Estimated by a model fitted to DFT

{"formula": "scandium chloride (0001) [R-3] with a tantalum(110) [Im-3m] overlayer", "xc": "ML-estimated r2SCAN+rVV10", "remark": "this method failed a lab check: work of separation", "work of separation [J m⁻²]": 0.36}
{"formula": "Pm-3m PrB6(111) on Fddd Ag2SeO4(001)", "xc": "ML-estimated r2SCAN+rVV10", "remark": "this method failed a lab check: work of separation", "work of separation [J m⁻²]": 2.48}
{"formula": "cesium chloride (110) [Pm-3m] with a barium stannate (110) [Pm-3m] overlayer", "xc": "ML-estimated r2SCAN+rVV10", "work of separation [J m⁻²]": 0.78}
{"formula": "BaAu2O4(110) [I41/a] with a titanium nitride (100) [Fm-3m] overlayer", "xc": "ML-estimated r2SCAN+rVV10", "remark": "this method failed a lab check: work of separation", "work of separation [J m⁻²]": 1.98}
{"formula": "zirconium disilicide (010) [Cmcm] with a MgAu(100) [Pm-3m] overlayer", "xc": "ML-estimated r2SCAN+rVV10", "work of separation [J m⁻²]": 2.39}
{"formula": "palladium(111) coating on Ta-ended tantalum nitride (0001) (tungsten carbide structure)", "xc": "ML-estimated r2SCAN+rVV10", "remark": "this method has passed no lab check, and failed one on pairs that react", "work of separation [J m⁻²]": 5.66}
{"formula": "I4/mmm TaNi2(110) on Cmcm ZrGe2(010)", "xc": "ML-estimated r2SCAN+rVV10", "work of separation [J m⁻²]": 3.71}
{"formula": "ruthenium aluminide (110) [Pm-3m] with a palladium ditelluride (0001) [P-3m1] overlayer", "xc": "ML-estimated r2SCAN+rVV10", "work of separation [J m⁻²]": 2.05}
{"formula": "Cmcm NiB(010) on Pm-3m YPd3(111)", "xc": "ML-estimated r2SCAN+rVV10", "work of separation [J m⁻²]": 2.87}
{"formula": "dimolybdenum nitride (001) [I41/amd] with a Sc3InN(100) [Pm-3m] overlayer", "xc": "ML-estimated r2SCAN+rVV10", "work of separation [J m⁻²]": 4.42}
{"formula": "trititanium aluminide (10-10) [P63/mmc] with a dinickel boride (211) [I4/mcm] overlayer", "xc": "ML-estimated r2SCAN+rVV10", "work of separation [J m⁻²]": 4.78}
{"formula": "germanium telluride (110) [Fm-3m] with a magnesium scandium sulfide (110) [Fd-3m] overlayer", "xc": "ML-estimated r2SCAN+rVV10", "work of separation [J m⁻²]": 0.53}
{"formula": "zinc gallium selenide (100) [I-4] with an YIr2(100) [Fd-3m] overlayer", "xc": "ML-estimated r2SCAN+rVV10", "remark": "this method failed a lab check: work of separation", "work of separation [J m⁻²]": 1.85}
{"formula": "lutetium titanate (110) [Fd-3m] with a silica(100) [P41212] overlayer", "xc": "ML-estimated r2SCAN+rVV10", "work of separation [J m⁻²]": 1.84}
{"formula": "cesium lead bromide (110) [Pm-3m] with a calcium zirconate (010) [Pnma] overlayer", "xc": "ML-estimated r2SCAN+rVV10", "work of separation [J m⁻²]": 0.62}
{"formula": "P6/mmm YB2(11-20) on Pnma LaRhO3(100)", "xc": "ML-estimated r2SCAN+rVV10", "remark": "this method failed a lab check: work of separation", "work of separation [J m⁻²]": 4.34}